All results below come from a machine-learned surrogate that estimates what the named method would give; none is a calculation or measurement. Some random noise has been added.

For W at an interstitial site at the buried interface of TiPt3-covered Si(001) (remark: an idealized interface), the interface segregation energy at the ML-r2SCAN level of theory is -1.70 eV.
For Be substituting for Si at the interface of Si(001) with an overlayer of amorphous SiO2 (remark: an idealized interface; a learned potential made the glass), ML-r2SCAN gives the segregation energy as about -1.5 eV.
For the segregation energy (energy change on moving the dopant from inside the semiconductor to its most stable interface site) for C occupying one Ge site at an interface site in the Au (fcc)/Ge(111) stack (remark: an idealized interface), the ML-r2SCAN value is about 0.1 eV.
For the dopant segregation energy (positive if the dopant prefers the semiconductor interior to every interface site) of interstitial N where amorphous La2O3 meets Ge(001) (remark: an idealized interface; a learned potential made the glass), ML-r2SCAN yields -1.61 eV.
For a system consisting of Mg at a site normally held by Si in the interfacial region of W/Si(110) (remark: an idealized interface), the ML-r2SCAN segregation energy (energy change on moving the dopant from inside the semiconductor to its most stable interface site) is about -2.2 eV.
Entry for a single Ag interstitial sitting between the EuSi2 (ThSi2 type) film and the Si(001) surface (remark: an idealized interface): ML-r2SCAN segregation energy (dopant energy at the best interface site minus that inside the semiconductor) = -3.24 eV.
